Values estimated by a neural network for materials that may not exist (not first-principles results)

- KBaZnTa2N5 (space group Cc): ML-hybrid DFT (HSE06) estimated band gap 3.51 eV
- Ba₄GeSe₄O₁₄·5H₂O (space group P1, #1): ML-hybrid DFT (HSE06) estimated band gap 5.66 eV